Within ML-r2SCAN+rVV10, AsSe4Tl3 (Pnma) is found to have a VB1–VB2 splitting of 0.001 eV.
C28H20N6 (P-1) was studied in ML-DFT-r2SCAN, where its VB1–VB2 splitting equals 0.222 eV.
HgNa4Sb2 (R-3m) was studied in ML-r2SCAN+rVV10, where its VB1–VB2 splitting equals 0.002 eV.
Within ML-DFT-r2SCAN, LiRh5S8 (C2/m) is found to have a VB1–VB2 splitting of 0.095 eV.